Estimated by a model fitted to DFT

When interstitial Mo atoms, q = +2 in ZnS (zinc-blende) is calculated with surrogate HSE06, the migration barrier is 1.1 eV.